Estimated by a model fitted to DFT

With ML-predicted hybrid DFT (HSE06), we obtain for a bromine–titanium defect pair (Br_N–Ti_Al) in wurtzite aluminum nitride (No. 186) (remark: shallow levels aren't counted) an ε(2+/1+) − Ev of 3.39 eV.
With surrogate hybrid DFT (HSE06), we obtain for Ca on In's site next to Hf on In's site in bixbyite In2O3 (Ia-3) (remark: shallow levels aren't counted) an ε(1+/0) − Ev of 0.32 eV.
With ML-hybrid DFT (HSE06), we obtain for Fe on Zr's site next to W on Zr's site in monoclinic ZrO2 (P21/c) (remark: shallow levels aren't counted) an ε(1-/2-) − Ev of 3.99 eV.
Calculations on a silicon–lithium defect pair (Si_Hf–Li_i) in hafnium oxide (No. 29) with ML-estimated hybrid DFT (HSE06) (remark: shallow levels aren't counted) yield an ε(2+/1+) − Ev of 0.69 eV.
Calculations on a titanium–fluorine defect pair (Ti_Al–F_i) in α-alumina (No. 167) with ML-predicted hybrid DFT (HSE06) (remark: shallow levels aren't counted) yield an ε(2+/1+) − Ev of 0.21 eV.
Calculations on a fluorine–silicon defect pair (F_i–Si_i) in silicon-I with ML-estimated hybrid DFT (HSE06) (remark: shallow levels aren't counted) yield an ε(1+/1-) − Ev of 0.96 eV.
Calculations on F on C's site next to Zr on Si's site in 4H-SiC (P63mc) with ML-estimated hybrid DFT (HSE06) (remark: shallow levels aren't counted) yield an ε(1+/0) − Ev of 2.08 eV.
Calculations on a magnesium–zirconium defect pair (Mg_Ge–Zr_Ge) in α-quartz germanium dioxide (No. 152) with ML-predicted hybrid DFT (HSE06) (remark: shallow levels aren't counted) yield an ε(1+/0) − Ev of 0.83 eV.
With ML-hybrid DFT (HSE06), we obtain for Hf on Ga's site next to interstitial Cl in wurtzite GaN (P63mc) (remark: shallow levels aren't counted) an ε(1+/0) − Ev of 2.05 eV.
With ML-predicted hybrid DFT (HSE06), we obtain for a selenium–potassium defect pair (Se_O–K_i) in quartz (silica) (No. 154) (remark: shallow levels aren't counted) an ε(1+/1-) − Ev of 6.15 eV.